Surrogate-model predictions

h-BN, nearest-neighbour configuration of the Mg-on-B substitution and Hf at a site normally held by B by estimated HSE06 → binding energy (positive if they attract) (Hf_B(-1) + Mg_B(-1) → Hf_B–Mg_B(-2)) 0.38 eV
monoclinic ZrO2, complex of a vacant zirconium site and interstitial potassium by surrogate HSE06 → stabilization energy of the pair in v_Zr(-2) + K_i(+1) → v_Zr–K_i(-1) 2.61 eV
zinc-blende GaAs, silicon substituting for gallium next to an iron atom at an interstitial site by ML-predicted HSE06 → binding energy for E_F pinned at the valence band's top -0.33 eV
HfZrO4 in Pc, single K atom replacing Zr immediately neighbouring Sc at a site normally held by Hf, an ordered alloy by ML-predicted HSE06 → binding energy (positive if they attract) (K_Zr(-3) + Sc_Hf(-1) → K_Zr–Sc_Hf(-4)) -0.32 eV
α-Al2O3 in R-3c, Li on Al's site next to Li on Al's site by surrogate HSE06 → binding energy (positive if they attract) (Fermi level at the conduction band's bottom) -1.89 eV
c-Si, Cl interstitial next to an extra, interstitial Cu atom by estimated HSE06 → stabilization energy of the pair in Cl_i(0) + Cu_i(0) → Cl_i–Cu_i(0) 0.88 eV
bulk 2H-WS2, La_W-Li_W pair by estimated HSE06 → binding energy in the neutral charge state 2.22 eV
wurtzite BeO, single B atom replacing Be directly beside B at a site normally held by Be by estimated HSE06 → binding energy, neutral complex from neutral partners 3.21 eV